Output of a DFT surrogate (not calculations)

When orthorhombic Cr1 O6 Te1 Zn1 (P21212, No. 18) is calculated with ML-r2SCAN+rVV10, the hydrostatic bulk modulus is 97 GPa.
When monoclinic SrSiO3 (11-1) covered by bcc K (110) is calculated with ML-r2SCAN+rVV10, the shortest distance across is 2.58 Å.
We ran ML-r2SCAN shifted to the HSE06 gap on Y4SnGeRu2Se16 (R3) and found that its birefringence at long wavelengths is 0.076.
When BaCu3Ge2 (P1) is calculated with ML-r²SCAN, the elastic constant (C44) is 35.0 GPa.